Crystal	Space group	Theory	Conduction-band effective mass [m₀]
Fe3H6CN4O	P21/c	ML-r2SCAN+rVV10	5.0
ZnCrTiO6	P42nm	ML-r2SCAN	2.70
CsPtIO6	P312	ML-r2SCAN	2.44
C8H17B10NO	I41/amd	ML-r2SCAN+rVV10	7.3
CeBr2Cl6	C2/c	ML-r2SCAN+rVV10	47
Mg3ScAlZnGa2S10	P1	ML-r2SCAN	1.47
CsSbS2	C2/c	ML-r2SCAN+rVV10	0.87
LiHfNiAl	F-43m	ML-r2SCAN	1.09
GeAsP2O9	P2/m	ML-r2SCAN	1.68
YTiSbO6	P-31m	ML-r2SCAN	1.42
Ca2SnSe4	C2/m	ML-r2SCAN+rVV10	0.37
Mg4BeSi10O25	Ccc2	ML-r2SCAN	0.56